Values estimated by a neural network for possibly hypothetical materials:

Crystal, Symmetry, Functional, Remark, Result
LuSi2O6, P3, ML-r²SCAN, -, E_form -3.0 eV per atom
amorphous Al2O3 covered by SnRu, -, ML-r²SCAN, a learned potential made the glass; this method failed a lab check, effective metal work function 4.4 eV
melt-quenched amorphous Al0.42In0.16Se0.42, -, ML-r2SCAN+rVV10, a learned potential made the glass, Young's modulus (Y) 52 GPa
film of AuIn2 on α-Ga2O3(0001), -, ML-r²SCAN, -, interfacial energy γ 1.1 J m⁻²